{"compound": "Li3ScHfO5", "space_group": "Cm", "method": "ML-r²SCAN", "remark": "without LO-TO splitting", "top zone-centre optical mode [cm⁻¹]": 692}
{"compound": "La₂NiCu₂ (101̄0) surface", "space_group": "P6₃/mmc, hexagonal", "method": "ML-r²SCAN", "specific surface energy [J m-2]": 1.0}
{"compound": "Ca₃Mn₂FeSe₆", "space_group": "Fdd2, orthorhombic", "method": "ML-r²SCAN", "remark": "without LO-TO splitting", "top zone-centre optical mode [cm⁻¹]": 258}
{"compound": "MgGeAsP (0 1 0) surface", "space_group": "Cc, monoclinic", "system": "from the bulk band edges", "method": "ML-HSE", "VBM depth below vacuum [eV]": 5.5}
{"compound": "Hf₆Mg₂Zn₂In₂Rh₉", "space_group": "Pmn2₁, orthorhombic", "method": "ML-r²SCAN", "predicted band gap Eg [eV]": 0.0}
{"compound": "MnSc₄Se₇", "space_group": "P3̄, trigonal", "system": "Mn_Sc, in the growth that favours it most", "method": "ML-r²SCAN+rVV10 with HSE06 band edges", "remark": "further charges may be stable", "formation energy for EF in the middle of the band gap [eV]": 0.0}
{"compound": "Zr₃Ta₉Zn₁₂Pd₄", "space_group": "I4̄3m, cubic", "method": "ML-r²SCAN", "plasma energy ħω_p [eV]": 2.1}
{"compound": "cubic HfRu(110) contact to tetragonal Sr₂TiO₄(001)", "method": "ML-r²SCAN+rVV10 with HSE06 band edges", "remark": "this method failed a lab check", "barrier height ΦBn [eV]": -0.1}